ML estimates for real and hypothetical materials (not simulated directly):

We ran ML-r2SCAN on Y2IrPN4 (P2/m, #10) and found that its interband ε2 (5 eV) is 6.7.
We ran ML-r2SCAN on MgIn3Co3Cu2 (P42/mmc) and found that its interband ε2 (5 eV) is 7.9.
We ran ML-r2SCAN on SrAu5Si2Bi (P4/mmm) and found that its interband ε2 (5 eV) is 5.5.
When Ba3Mg2Ag4Zn2 (P-3m1, #164) is calculated with ML-r2SCAN, the interband ε2 (5 eV) is 2.9.
We ran ML-r2SCAN on LiGa (C2/c, #15) and found that its interband ε2 (5 eV) is 4.8.
When ZrMn7Al5 (Imm2) is calculated with ML-r2SCAN, the interband ε2 (5 eV) is 9.
When La2Ir4CuHf3 (R-3m) is calculated with ML-r2SCAN, the interband ε2 (5 eV) is 11.
When Mg2Ag5Au5 (C2/m, #12) is calculated with ML-r2SCAN, the interband ε2 (5 eV) is 4.0.
When Ir2Au4ZnAl (R-3m, #166) is calculated with ML-r2SCAN, the interband ε2 (5 eV) is 7.0.
When TaTiIr6 (P-6m2, #187) is calculated with ML-r2SCAN, the interband ε2 (5 eV) is 14.
When CaGaAs2 (Cmcm) is calculated with ML-r2SCAN, the interband ε2 (5 eV) is 10.
We ran ML-r2SCAN on Sc3Mg3PtAu2 (P-62m, #189) and found that its interband ε2 (5 eV) is 7.2.
When BaNa2Cu3MoO5 (P2_1/m, #11) is calculated with ML-r²SCAN+rVV10, the interband ε2 (5 eV) is 3.1.
We ran ML-r²SCAN+rVV10 on Be2InBi (P2_1/c, #14) and found that its interband ε2 (5 eV) is 6.3.
We ran ML-r2SCAN on BaNi2GaZn (P4/nmm, #129) and found that its interband ε2 (5 eV) is 4.2.
When Pd3MgBi6Sb2 (R-3, #148) is calculated with ML-r²SCAN+rVV10, the interband ε2 (5 eV) is 5.5.
When Pt5Zn2 (C2/c, #15) is calculated with ML-r2SCAN, the interband ε2 (5 eV) is 5.8.
When Pt8Mo2Zn (C2/m, #12) is calculated with ML-r2SCAN, the interband ε2 (5 eV) is 6.7.
When Pt4Ga3In (R3, #146) is calculated with ML-r2SCAN, the interband ε2 (5 eV) is 8.0.
When La4RuIr (C2/c, #15) is calculated with ML-r2SCAN, the interband ε2 (5 eV) is 7.2.
When Zr6InAs2Te3 (R-3m, #166) is calculated with ML-r²SCAN+rVV10, the interband ε2 (5 eV) is 10.
We ran ML-r2SCAN on Y2TeS (R3m) and found that its interband ε2 (5 eV) is 6.7.
When CaTaSn4Mo2Ir5 (P4/mmm, #123) is calculated with ML-r2SCAN, the interband ε2 (5 eV) is 11.
We ran ML-r2SCAN on Ca3Al2Ge3 (P-3c1, #165) and found that its interband ε2 (5 eV) is 7.5.